Learned estimates of DFT results for known or invented materials (not first-principles results).

ML-HSE06 run on Ga2O3 in Pbcn, #60, point defect H_i (remark: further charges may be stable) finished: (1+/0) defect level above the top of the valence band = 4.35 eV
ML-DD-RSH-CAM run on HfCd2SnHgSe6 in P2_1, #4, point defect Se_Hg (remark: further charges may be stable) finished: (1+/0) defect level above the top of the valence band = 0.36 eV
ML-r²SCAN with HSE06 band edges run on MgZn3Se4 in P-43m, Al on Mg's site (remark: further charges may be stable) finished: (1+/0) defect level above the top of the valence band = 2.63 eV
ML-r²SCAN with HSE06 band edges run on AgHg2BS4 in Pmn2_1, #31, point defect S_B (remark: further charges may be stable) finished: (1+/0) defect level above the top of the valence band = 0.95 eV
ML-r²SCAN+rVV10 with HSE06 band edges run on CsGdCl4 in P-1, #2, point defect V_Gd (remark: further charges may be stable) finished: (1+/0) defect level above the top of the valence band = 1.36 eV
ML-HSE06 run on CsLi2Bi in P-3m1, #164, point defect V_Bi (remark: further charges may be stable) finished: (1+/0) defect level above the top of the valence band = 0.89 eV
ML-DD-RSH-CAM run on InGeSe in R-3m, #166, point defect I_Se (remark: further charges may be stable) finished: (1+/0) defect level above the top of the valence band = 0.93 eV
ML-r²SCAN with HSE06 band edges run on Ag2BeSnS4 in I-4, #82, point defect Ti_Be (remark: further charges may be stable) finished: (1+/0) defect level above the top of the valence band = 1.63 eV
ML-HSE06 run on Ni2SiO4 in I-42d, #122, point defect F_O (remark: further charges may be stable) finished: (1+/0) defect level above the top of the valence band = 3.33 eV
ML-r²SCAN+rVV10 with HSE06 band edges run on ZnBeSe2 in P3m1, #156, point defect Be_Se (remark: further charges may be stable) finished: (1+/0) defect level above the top of the valence band = 1.58 eV
ML-DD-RSH-CAM run on CuBS2 in I-42d, #122, point defect Co_Cu (remark: further charges may be stable) finished: (1+/0) defect level above the top of the valence band = 1.92 eV
ML-r²SCAN with HSE06 band edges run on BaAl4O7 in Pmn2_1, #31, point defect Tm_Ba (remark: further charges may be stable; 4f levels left out) finished: (1+/0) defect level above the top of the valence band = 5.25 eV
ML-DD-RSH-CAM run on BiOF in P21/c, interstitial Bi (remark: further charges may be stable) finished: (1+/0) defect level above the top of the valence band = 3.90 eV
ML-DD-RSH-CAM run on LaBiCu2O2Se2 in P4mm, #99, point defect Hf_La (remark: further charges may be stable) finished: (1+/0) defect level above the top of the valence band = 1.26 eV
ML-HSE06 run on C7H8ClNO3S in Cc, #9, point defect Cr_Cl (remark: further charges may be stable) finished: (1+/0) defect level above the top of the valence band = 1.39 eV
ML-DD-RSH-CAM run on Bi2AsS2 in C2/m, #12, point defect Br_S (remark: further charges may be stable) finished: (1+/0) defect level above the top of the valence band = 0.59 eV
ML-r²SCAN with HSE06 band edges run on Sc4In9Ga3Sb16 in P-43m, #215, point defect Cr_Sb (remark: further charges may be stable) finished: (1+/0) defect level above the top of the valence band = 0.01 eV
ML-HSE06 run on SF6 in C2/m, #12, point defect V_F (remark: further charges may be stable) finished: (1+/0) defect level above the top of the valence band = 3.45 eV
ML-r²SCAN+rVV10 with HSE06 band edges run on AgZn2InTe4 in I-42m, #121, point defect Mg_In (remark: further charges may be stable) finished: (1+/0) defect level above the top of the valence band = 0.01 eV
ML-r²SCAN+rVV10 with HSE06 band edges run on Rb2S in Fm-3m, #225, point defect Ba_Rb (remark: further charges may be stable) finished: (1+/0) defect level above the top of the valence band = 2.93 eV
ML-r²SCAN+rVV10 with HSE06 band edges run on BaSe in F-43m, #216, point defect La_Ba (remark: further charges may be stable) finished: (1+/0) defect level above the top of the valence band = 3.09 eV
ML-HSE06 run on double perovskite La2MgGeO6, point defect Cr_Mg (remark: further charges may be stable) finished: (1+/0) defect level above the top of the valence band = 3.75 eV
ML-r²SCAN with HSE06 band edges run on Ca2SiO4 in Pnma, Cl on O's site (remark: further charges may be stable) finished: (1+/0) defect level above the top of the valence band = 5.06 eV
ML-r²SCAN with HSE06 band edges run on SrSi7As10 in I-42d, interstitial Sr (remark: further charges may be stable) finished: (1+/0) defect level above the top of the valence band = 1.10 eV
ML-r²SCAN with HSE06 band edges run on Ag10Si4O13 in P-1, #2, point defect As_Si (remark: further charges may be stable) finished: (1+/0) defect level above the top of the valence band = 1.55 eV
ML-HSE06 run on Sr2P2O7 in C2/m, #12, point defect Sr_i (remark: further charges may be stable) finished: (1+/0) defect level above the top of the valence band = 5.73 eV
ML-r²SCAN with HSE06 band edges run on InSbO3 in P-43m, In on Sb's site (remark: further charges may be stable) finished: (1+/0) defect level above the top of the valence band = 1.04 eV
ML-HSE06 run on SrZr4(AsO4)6 in R-3, #148, point defect Tc_Zr (remark: further charges may be stable) finished: (1+/0) defect level above the top of the valence band = 2.25 eV
ML-r²SCAN with HSE06 band edges run on Ba3(GaO3)P in P6_3/mmc, #194, point defect Si_P (remark: further charges may be stable) finished: (1+/0) defect level above the top of the valence band = 0.72 eV
ML-HSE06 run on HfO2 in Pnma, #62, point defect Nb_Hf (remark: further charges may be stable) finished: (1+/0) defect level above the top of the valence band = 3.51 eV
ML-HSE06 run on SrAl2O4 in P63, Co on Al's site (remark: further charges may be stable) finished: (1+/0) defect level above the top of the valence band = 1.01 eV
ML-r²SCAN with HSE06 band edges run on In2TiO5 in Pnma, #62, point defect H_i (remark: further charges may be stable) finished: (1+/0) defect level above the top of the valence band = 3.68 eV